Surrogate-model predictions

At the ML-predicted r2SCAN+rVV10 level, P63mc ZnS(10-10) [4H polytype] on Immm Rb2PtS2(011) shows a W_sep of 0.63 J m⁻². According to ML-predicted r2SCAN+rVV10, Ba3MgNb2O9(10-12) [P-3m1] grown on BeTe(110) [F-43m] has a W_sep of 1.08 J m⁻². At the ML-predicted r2SCAN+rVV10 level, Au(001) bonded to Ti-terminated Ti2SC(0001) (211 MAX type) (remark: this method has passed no lab check, and failed one on pairs that react) shows a W_sep of 4.39 J m⁻². At the ML-predicted r2SCAN+rVV10 level, Pb(111) bonded to O-terminated PdCoO2(0001) (delafossite type) (remark: this method has passed no lab check, and failed one on pairs that react) shows a W_sep of 2.47 J m⁻². At the ML-predicted r2SCAN+rVV10 level, Re(10-10) [P6_3/mmc] grown on Mo2C(111) [Pbcn] shows a W_sep of 4.73 J m⁻². At the ML-predicted r2SCAN+rVV10 level, Fddd TiSi2(010) on C2/c BiVO4(110) (remark: this method failed a lab check: work of separation) shows a W_sep of 1.12 J m⁻². At the ML-predicted r2SCAN+rVV10 level, Ca(111) bonded to YTaO4(−111) (M′-fergusonite type) (remark: this method failed a lab check: a work of adhesion's change between two substrates) shows a W_sep of 1.11 J m⁻². According to ML-predicted r2SCAN+rVV10, AuSn(10-10) [P6_3/mmc] grown on BaZnF4(010) [Cmc2_1] (remark: this method failed a lab check: work of separation) has a W_sep of 0.4 J m⁻². At the ML-predicted r2SCAN+rVV10 level, Fm-3m Pd(111) on Pm-3m TiIr3(111) shows a W_sep of 4.94 J m⁻². At the ML-predicted r2SCAN+rVV10 level, Pm-3m MgAu(111) on R-3c AlF3(0001) (remark: this method failed a lab check: work of separation) shows a W_sep of 1.23 J m⁻². At the ML-predicted r2SCAN+rVV10 level, P63/mmc Co(0001) on Pm-3m YPt3(100) shows a W_sep of 3.92 J m⁻². At the ML-predicted r2SCAN+rVV10 level, MoO2(100) [P2_1/c] grown on GaF3(0001) [R-3c] (remark: this method failed a lab check: work of separation) shows a W_sep of 1.32 J m⁻². According to ML-predicted r2SCAN+rVV10, AlTi4N3(0001) [P6_3/mmc] grown on GeTe(11-20) [R3m] (remark: this method failed a lab check: work of separation) has a W_sep of 2.88 J m⁻². According to ML-predicted r2SCAN+rVV10, TbHg(100) [Pm-3m] grown on MgCu2(100) [Fd-3m] has a W_sep of 2.6 J m⁻². At the ML-predicted r2SCAN+rVV10 level, Y2BiO2(101) [I4/mmm] grown on CoAl(110) [Pm-3m] shows a W_sep of 1.59 J m⁻². According to ML-predicted r2SCAN+rVV10, Be(0001) on MgCO3(10−14) (calcite structure) (remark: this method failed a lab check: a work of adhesion's change between two substrates) has a W_sep of 0.38 J m⁻².